| formula | space group | case | functional | surface formation energy [J/m^2] |
|---|---|---|---|---|
| Fr1 H2 K1 | No. 166 | (01-12) facet | ML-r2SCAN | 0.16 |